Estimated by a model fitted to DFT

Within estimated HSE06, Al on the Hf sublattice in the first coordination shell of one Cr atom in an interstitial position in polar orthorhombic HfO2 is found to have a binding energy (positive if they attract) (Al_Hf(-1) + Cr_i(+4) → Al_Hf–Cr_i(+3)) of 2.21 eV.